Surrogate-model predictions

1. wurtzite GaN (space group P63mc), C_Ga-Cl_i pair: surrogate HSE06 (remark: shallow levels aren't counted) depth of the +2/+1 level below the CBM 1.54 eV
2. monoclinic HfO2, Re_Hf-S_O complex: ML-HSE06 (remark: shallow levels aren't counted) thermodynamic 0/-1 level above the valence band 4.55 eV
3. cubic Y2O3, Cl_O-Cl_i pair: estimated HSE06 fixed-charge binding energy (q = -1) 0.59 eV
4. alpha-Al2O3 (space group R-3c), Be_Al-Mg_Al complex: ML-HSE06 (remark: shallow levels aren't counted) transition level above valence band (+1/0) 0.69 eV